The following values are all machine-learning estimates of the named functional's results, rather than calculations or measurements. Some random noise has been added.

ML-estimated HSE | Re on Ge's site next to interstitial Al in zinc-blende SiGe (F-43m, an ordered alloy) | binding energy Eb for neutral defects (energy released on pairing) | 2.3 eV
Turning to the TiN(001)/BaO-terminated BaTiO$_3$(001) interface with Mn at an areal density of 5.0 nm^-2 (remark: this method failed a lab check: a work of adhesion's change between two substrates), the ML-estimated r2SCAN+rVV10 relaxed separation energy per unit area amounts to about 1.2 J/m2.
With ML-estimated r2SCAN+rVV10, the relaxed work of separation (cost per unit area of detaching the film, with the impurity on the more favourable face) for a film of Ag(111) on PtCoO$_2$(01-12) with an amount of F equivalent to 0.42 ML at the interface (remark: this method has passed no lab check, and failed one on pairs that react) is about 1.7 J/m2.
In the case of a single B atom replacing Ge in the interfacial region of amorphous Lu$_{0.8}$Nb$_{0.2}$O$_{1.7}$/Ge(100) (remark: an idealized interface; a learned potential made the glass), the segregation energy (dopant energy at the best interface site minus that inside the semiconductor) from ML-estimated r²SCAN is -1.7 eV.
For a system consisting of substitutional B at the Si(110) face beneath a layer of Mo (bcc) (remark: an idealized interface), the ML-estimated r²SCAN interfacial dopant segregation energy is -0.5 eV.
The entry for an extra H atom between lattice sites at the buried interface of amorphous Si$_x$Ge$_{1-x}$O$_2$ (x = 0.7)-covered Si(100) (remark: an idealized interface; a learned potential made the glass) records the ML-estimated r²SCAN energy of segregation (dopant at the optimal interface site minus dopant in the semiconductor) as -2.4 eV.
Method: ML-estimated r²SCAN; property: segregation energy (negative when the best interface site is more stable than a site inside the semiconductor); structure: a single Ru interstitial at the interface of SiGe(100) with an overlayer of NbIr (remark: an idealized interface); value: -2.3 eV.
For a cluster of two Be and two Zn substituted next to a vacancy in α-Ge, ML-estimated HSE gives the total binding energy (energy released on assembling the neutral cluster from isolated neutral defects) as 2.82 eV.
With the ML-estimated r²SCAN functional, the relaxed work of separation for RuAl(110) deposited over 13.0 atoms/nm² of Ti on ReB$_2$(10-10) (remark: not checked against measurements) works out to about 4.8 J/m2.
For the As-Hf pair (As<sub>Si</sub>–Hf<sub>Ge</sub>) in zincblende Si<sub>0.5</sub>Ge<sub>0.5</sub> (long-range-ordered alloy), we find the ML-estimated HSE pair binding energy (positive = bound) for neutral pair from neutral constituents to be 1.28 eV.
The ML-estimated HSE functional places the total binding energy (fully separated minus clustered, neutral charge states throughout) for a vacant site bordered by one Mg and three As in substitutional positions in elemental silicon-I at about 8.0 eV.
Method: ML-estimated HSE; property: pair binding energy for neutral defects (positive if bound); structure: Fe on In's site next to interstitial Mo in bixbyite In2O3 (Ia-3); value: 2.94 eV.
